Properties predicted by machine learning

| formula | theory | remark | static dielectric constant ε_0 |
|---|---|---|---|
| Al0.58Lu0.42O1.19N0.21 glass | ML-r2SCAN | a learned potential made the glass | 12.0 |